# Learned estimates of DFT results for real and hypothetical materials

[ML-DD-RSH-CAM with spin-orbit coupling] SnCdAlSi2N5 (P21): estimated bandgap energy = 2.98 eV
[ML-r2SCAN with HSE06 band edges] Si(100) covered by Zr3Ga2, with As segregation (remark: this method failed a lab check): Schottky barrier height for electrons = 0.21 eV
[ML-r2SCAN+rVV10] a-GeSiSeS (atomic ratio Ge:Si:Se:S = 19:55:15:11) (remark: a learned potential made the glass): Young's modulus = 69 GPa
[ML-r2SCAN+rVV10] Tl2LaPuTe4 (P2/m, No. 10): electron effective mass m* = 11.1 m_0
[ML-hybrid DFT (HSE06)] GaAlTe3 (Cc, No. 9): optical permittivity ε_opt = 8.2
[ML-DFT (r2SCAN)] TeO2-Bi2O3-Ga2O3-Al2O3 glass (molar ratio 63:19.2:13:4.8) (remark: a learned potential made the glass): static dielectric constant = 19.0
[ML-DFT (r2SCAN)] Tl2Ti3O7 (P21/m, No. 11), (100) facet: ionization potential (IP) = 5.58 eV
[ML-r2SCAN+rVV10 with HSE06 band edges] monolayer SnS on an Al(111) electrode (remark: this method failed a lab check): Schottky barrier height for electrons = 0.84 eV
[ML-r2SCAN+rVV10] Cu3Te2Se (Imm2, No. 44), (001) facet: vacuum work function = 5.42 eV
[an ML model of a dielectric-dependent hybrid + SOC] interface of NaNbO3 with La0.5Y0.5Al0.5Lu0.5O3 on YLuO3(001) (remark: this method failed a lab check): band offset CBM(second layer) − CBM(first layer) = 3.58 eV
[ML-DFT (r2SCAN)] ZrGa2 (P6222, No. 180), neutral Zr-site vacancy, Zr-rich: E_f = 2.93 eV
[ML-r2SCAN+rVV10 with HSE06 band edges] cubic K2S(111) covered by cubic Pd(111) (remark: this method failed a lab check): Schottky barrier height for electrons = 1.20 eV
[ML-r2SCAN+rVV10] CsKS (Pnma, No. 62): E_f = -1.31 eV atom⁻¹
[ML-DFT (r2SCAN)] BeCr2S4 (Fd-3m): directionally averaged lattice thermal conductivity κl at 300 K for a monoisotopic composition (Peierls–Boltzmann equation, r2SCAN) = 29.8 W/mK
[ML-r2SCAN+rVV10] a-In25.1Zn8.6Al4.1Sn3.3O58.9 (remark: a learned potential made the glass): formation energy = -1.88 eV atom⁻¹
[ML-r2SCAN+rVV10] Ge8Bi (C2/m, No. 12), (20-1) facet: vacuum work function = 4.55 eV
[ML-hybrid DFT (HSE06)] Mg6HgMnO8 (P4/mmm, No. 123): optical permittivity ε_opt = 3.90
[an ML model of the study of adsorption in HSE06 (starting from r2SCAN's structures)] Mg3Al2O6 (R-3m, No. 166), (10-17) facet: H2O adsorption energy (HSE06) = -1.16 eV
[ML-DFT (r2SCAN)] Sr11Lu6Cd4O24 (P-4m2, No. 115): compression modulus = 110 GPa
[ML-DFT (r2SCAN)] pyrite-type ruthenium dioxide, (111) facet: specific surface energy = 1.58 J m⁻²
[ML-HSE06 + SOC] interface of Al0.875Ga0.125P0.125Sb0.875 with In0.25Al0.75As0.1875Sb0.8125 on GaSb(001) (remark: this method failed a lab check): band offset CBM(second layer) − CBM(first layer) = 0.12 eV
[ML-DFT (r2SCAN)] largely disordered Lu3Au/a-ZrO2 (remark: a learned potential made the glass): work of adhesion Wad for rigid separation = 5.02 J m⁻²
[ML-r2SCAN+rVV10] K3CeAc2Se6 (C2/m) (remark: without LO-TO splitting): highest-frequency Γ mode without LO–TO splitting = 166 cm-1
[ML-r2SCAN+rVV10 with HSE06 band edges] tetragonal AlGaAs2(100) [zincblende (110)] covered by hexagonal HfB2(0001) (remark: this method failed a lab check): Schottky barrier height for electrons = 0.66 eV